Approximate values from a learned model

We ran ML-r2SCAN+rVV10 on amorphous (Y2O3)0.321(SiO2)0.54(Nb2O5)0.139 (remark: a learned potential made the glass) and found that its energy of formation from the elements is -3.4 eV per atom. We ran ML-r2SCAN+rVV10 on amorphous Si48B37Ti15 oxide (remark: a learned potential made the glass) and found that its energy of formation from the elements is -2.9 eV per atom. We ran ML-r2SCAN+rVV10 on amorphous Ag10Te87S3 (at.%) (remark: a learned potential made the glass) and found that its energy of formation from the elements is 0.1 eV per atom. We ran ML-r2SCAN+rVV10 on amorphous Zn48Ge37In15 oxide (remark: a learned potential made the glass) and found that its energy of formation from the elements is -1.7 eV per atom. We ran ML-r2SCAN+rVV10 on amorphous SiO2–HfO2 (84 mol% SiO2, 16 mol% HfO2) (remark: a learned potential made the glass) and found that its energy of formation from the elements is -3.1 eV per atom. We ran ML-r2SCAN+rVV10 on amorphous Hf0.57Ta0.37Mg0.06O1.49N0.42 (remark: a learned potential made the glass) and found that its energy of formation from the elements is -3.0 eV per atom. When amorphous Co2Si70B28 (at.%) is calculated with ML-r2SCAN meta-GGA (remark: a learned potential made the glass), the energy of formation from the elements is 0.2 eV per atom. We ran ML-r2SCAN+rVV10 on amorphous (Ta2O5)0.587(HfO2)0.254(TiO2)0.159 (remark: a learned potential made the glass) and found that its energy of formation from the elements is -3.2 eV per atom.